| compound | symmetry | case | theory | surface energy σ [J/m2] |
|---|---|---|---|---|
| Rb2LiInF6 | Fm-3m | (111) surface | ML-r2SCAN meta-GGA | 0.4 |
| Cs3Au2Br | P4/mmm | (102) surface | ML-r2SCAN+rVV10 | 0.3 |